Rough figures, taken from calculations and perturbed at random.

Modelling a pair made of antisite Zn on the Ga sublattice and antisite Zn on the Ga sublattice (ZnGa–ZnGa) in InGaZnO₄ (P2/m, compositionally ordered alloy) with approximate PBE0, one finds that the transition level above valence band (+1/0) is 0.70 eV.
We report the approximate r²SCAN transition level above valence band (+1/-1) for a pair made of S substituting for C and Sc substituting for Si (SC–ScSi) in 4H-SiC (P6₃mc) (remark: at or just beyond a band edge in HSE06) as about 2.90 eV.
In approximate r²SCAN, the transition level above valence band (+3/+2) associated with a pair made of antisite Si on the C sublattice and vanadium substituting for Si in 4H-SiC is about 0.14 eV.
In the approximate HSE description of B on Si's site next to C on O's site in alpha-quartz SiO2 (P3221), the transition level above valence band (-1/-2) is about 6.44 eV.
In approximate r²SCAN, the transition level above valence band (+4/+1) associated with a pair made of N substituting for O and an interstitial Li atom (N_O–Liᵢ) in zincite (ZnO) (remark: N_O–Li_i(+4) may not be converged) is -0.57 eV.
The entry for a pair made of Ga substituting for Al and a native O interstitial (Ga_Al–Oᵢ) in alpha-Al₂O₃ (R-3c) (remark: the host may rearrange around Ga_Al–O_i(+2)) records the approximate r²SCAN transition level above valence band (+2/+1) as -0.77 eV.
The transition level above valence band (+1/0) that approximate PBE0 assigns to a pair made of P substituting for Si and Y substituting for Zr (PSi–YZr) in zircon (ZrSiO₄) is 0.3 eV.
In approximate PBE0, the transition level above valence band (+1/0) associated with a pair made of O substituting for N and a vacant Si site (ON–VSi) in beta-Si₃N₄ (remark: the host may rearrange around O_N–v_Si(+1); the host may rearrange around O_N–v_Si(0); O_N–v_Si can rearrange into a lower defect) is 0.80 eV.
We report the approximate PBE0 transition level above valence band (-3/-4) for a pair made of Ta substituting for Hf and Zr substituting for Hf (TaHf–ZrHf) in polar orthorhombic HfO₂ (Pca2₁) (remark: some electrons of Ta_Hf–Zr_Hf(-4) may be the host's own) as 6.19 eV.
The entry for a pair made of C substituting for Ga and a vacant N site (CGa–VN) in wurtzite GaN (remark: C_Ga–v_N can rearrange into a lower defect) records the approximate HSE transition level above valence band (+4/+2) as about 0.14 eV.
This section concerns Ca on Al's site next to N on O's site in α-Al2O3 (R-3c), whose transition level above valence band (-1/-2) in approximate r²SCAN is about 3.3 eV.
This section concerns Hf on La's site next to a vacancy of O in hexagonal La2O3 (P-3m1), whose transition level above valence band (+1/-2) in approximate r²SCAN is 3.8 eV.
